Machine-learning estimates, not calculations

Within ML-predicted r²SCAN+rVV10, the hexagonal LaZn5(10-10)/tetragonal MnIr(110) interface is found to have an ideal work of separation of 3.6 J/m2.

Within ML-predicted r²SCAN+rVV10, the tetragonal CdZnTe2(112) [zincblende (110)]/tetragonal ZnSnSb2(110) interface is found to have an ideal work of separation of 1 J/m2.